Estimates, from a fitted model

The room-temperature ML-estimated shear modulus G of InTiAgO4 comes to 43.7 gigapascals.